crystal, symmetry, theory, crystallographic density D_x [g/cm3]
Ca2ZrSnO6, Fm-3m, ML-DFT (r2SCAN), 4.91
BiSc(BO3)2, R-3, ML-hybrid DFT (HSE06), 5.46
CaAl2SnO6, #15, ML-DFT (r2SCAN), 4.23
YSIr2B2, #65, ML-DFT (r2SCAN), 10.3